Surrogate-model predictions

Crystal  Functional  Remark  Work of separation [J/m²]
Pnnm Pd2B(110) on Fm-3m GeTe(111)  surrogate r²SCAN+rVV10  this method failed a lab check: work of separation  1.5
NdTe(100) deposited on Bi2Te3(0001)  surrogate r²SCAN+rVV10  this method failed a lab check: work of separation  0.58
Ti2AlC(0001) deposited on TiW(100) [bcc (100)]  surrogate r²SCAN+rVV10  -  3.7
PdCoO2(0001) deposited on GaF3(10-14)  surrogate r²SCAN+rVV10  this method failed a lab check: work of separation  1.58
interface between Ga(010) and LiCl(001) (rock salt type)  surrogate r²SCAN+rVV10  this method failed a lab check: a work of adhesion's change between two substrates  0.26
interface between Y(0001) and PtSi(111) (MnP type)  surrogate r²SCAN+rVV10  this method has passed no lab check, and failed one on pairs that react  3.68
interface between Sn(100) and Ti2N(111) (anti-rutile type)  surrogate r²SCAN+rVV10  this method has passed no lab check, and failed one on pairs that react  1.99
Pnma PtSi(101) on P63/mcm Hf5Al3N(10-10)  surrogate r²SCAN+rVV10  -  3.43